Properties predicted by machine learning for known or invented materials (not first-principles results)

| Formula | Method | Remark | Conduction band discontinuity ΔEc (positive if higher in the second layer) [eV] |
|---|---|---|---|
| interface of GaAs1−xPx (x = 0.9375) with GaAs on a (001) Si substrate | ML-HSE06 + SOC | this method failed a lab check | -0.03 |
| interface of CdSe with In0.9375Al0.0625As0.875Sb0.125 on a (001) CdSe substrate | ML-HSE06 + SOC | this method failed a lab check | -0.19 |
| interface of AlxGa1−xN (x = 0.5625) with In0.375Al0.5Ga0.125N on a (0001) Al0.25Ga0.75N substrate | ML-HSE06 + SOC | this method failed a lab check | -1.21 |
| In0.25Ga0.75As0.75Sb0.25/CdS0.875Te0.125 on CdTe(001) | ML-HSE06 + SOC | this method failed a lab check | 0.40 |
| interface of InxAl1−xSb (x = 0.375) with InxAl1−xSb (x = 0.875) on a (110) InSb substrate | ML-HSE06 + SOC | this method failed a lab check | -0.37 |
| interface of ZnSe with GaAs1−xPx (x = 0.625) on a (001) InP substrate | ML-HSE06 + SOC | this method failed a lab check | -0.08 |
| interface of In0.8125Al0.1875As0.1875P0.8125 with GaAs1−xSbx (x = 0.4375) on a (110) Ge0.875Sn0.125 substrate | ML-HSE06 + SOC | this method failed a lab check | 0.03 |
| GaAs/In0.875Ga0.125As0.5P0.5 on InP(001) | ML-HSE06 + SOC | this method failed a lab check | -0.14 |
| interface of InAs with In0.875Al0.125As0.1875P0.8125 on a (001) InP substrate | ML-HSE06 + SOC | this method failed a lab check | 0.56 |
| interface of Si0.46875Ge0.5Sn0.03125 with Si1−xGex (x = 0.25) on a (001) Ge substrate | ML-HSE06 + SOC | this method failed a lab check | -0.31 |
| interface of InAs1−xPx (x = 0.8125) with GaAs1−xSbx (x = 0.5) on a (001) GaSb substrate | ML-HSE06 + SOC | this method failed a lab check | 0.07 |
| Al0.6875Ga0.3125Sb/In0.3125Ga0.6875Sb on InAs(001) | ML-HSE06 + SOC | this method failed a lab check | -0.53 |